Estimates, from a fitted model

For each compound: ML-estimated band gap [electron volts]; ML-estimated thermal conductivity [W/(m K)]
Na2.94Cl0.06N is 1.2 3.95
Al0.37Ga0.63As is 1.9 12.9
SrZnSi0.06Ge1.94O6 is 4.5 2.51
EuNaS3Sc is 2.1 1.79
Ca3GeI2 is 1.7 1.24
ZrNiY2O6 (#14) is 3.3 2.99
Li0.94H0.06VCuO4 is 2.2 2.56
Ge0.25Si0.75O2 is 7.3 4.46
NaRb2SbBr6 is 2.4 0.344
Y1.97La0.03W3O12 is 4.3 2.49
InGaLa4S9 (#92) is 2.6 1.06
Ba2.76Eu0.24SmSbSe6 is 1.7 0.52
Ba3Ho2As4S15.92Se0.08 (#60) is 2.4 0.88
BaFe2S2.85Se0.15 is 0.19 1.55
Er3Cs3Sb4 is 0.8 0.99
GaBi0.03As0.97 is 1.2 17.5